ML-r2SCAN+rVV10 with HSE06 band edges gives a tetragonal TiAlN₂(001) [rock salt (100)]/cubic GeTe(100) stack (remark: this method failed a lab check) an n-type barrier height of -0.02 eV.

ML-r2SCAN+rVV10 with HSE06 band edges gives a cubic LaB₆(111)/rhombohedral RbLaSe₂(101̄4) stack (remark: this method failed a lab check) an n-type barrier height of 0.97 eV.